Within ML-r²SCAN, amorphous SiO2/HfO2 with a mixed-oxide dipole layer (75% Pa, 25% Sr) (remark: a learned potential made the glass; this method failed a lab check; the HfO2 is largely crystalline) is found to have a Vth shift of -0.366 V.
Within ML-r²SCAN, amorphous SiO2/HfO2 with an oxide layer of 50% Ba and 50% Ge (remark: a learned potential made the glass; this method failed a lab check; the HfO2 is largely crystalline) is found to have a Vth shift of -0.804 V.
Within ML-r²SCAN, amorphous SiO2/HfO2 with a mixed-oxide dipole layer (75% U, 25% V) (remark: a learned potential made the glass; this method failed a lab check; the HfO2 is largely crystalline) is found to have a Vth shift of -0.254 V.
amorphous SiO2/HfO2 with a mixed-oxide dipole layer (50% Ga, 50% Nb) was studied in ML-r²SCAN (remark: a learned potential made the glass; this method failed a lab check; the HfO2 is largely crystalline), where its Vth shift equals 0.001 V.
amorphous SiO2/HfO2 with a mixed-oxide dipole layer (75% Zr, 25% Te) was studied in ML-r²SCAN (remark: a learned potential made the glass; this method failed a lab check; the HfO2 is largely crystalline), where its Vth shift equals -0.308 V.
Within ML-r²SCAN, amorphous SiO2/HfO2 with a mixed-oxide dipole layer (50% Ag, 50% W) (remark: a learned potential made the glass; this method failed a lab check; the HfO2 is largely crystalline) is found to have a Vth shift of -0.679 V.
amorphous SiO2/HfO2 with a mixed-oxide dipole layer (75% Ra, 25% Ca) was studied in ML-r²SCAN (remark: a learned potential made the glass; this method failed a lab check; the HfO2 is largely crystalline), where its Vth shift equals -1.119 V.
amorphous SiO2/HfO2 with a mixed-oxide dipole layer (50% Pb, 50% Nb) was studied in ML-r²SCAN (remark: a learned potential made the glass; this method failed a lab check; the HfO2 is largely crystalline), where its Vth shift equals -0.499 V.
Within ML-r²SCAN, amorphous SiO2/HfO2 with an oxide layer of 75% Tl and 25% Sr (remark: a learned potential made the glass; this method failed a lab check; the HfO2 is largely crystalline) is found to have a Vth shift of -1.179 V.
amorphous SiO2/HfO2 with a mixed-oxide dipole layer (75% La, 25% Te) was studied in ML-r²SCAN (remark: a learned potential made the glass; this method failed a lab check; the HfO2 is largely crystalline), where its Vth shift equals -0.617 V.
amorphous SiO2/HfO2 with a mixed-oxide dipole layer (75% Zr, 25% Rb) was studied in ML-r²SCAN (remark: a learned potential made the glass; this method failed a lab check; the HfO2 is largely crystalline), where its Vth shift equals -0.674 V.
Within ML-r²SCAN, amorphous SiO2/HfO2 with a mixed-oxide dipole layer (75% Zr, 25% P) (remark: a learned potential made the glass; this method failed a lab check; the HfO2 is largely crystalline) is found to have a Vth shift of -0.179 V.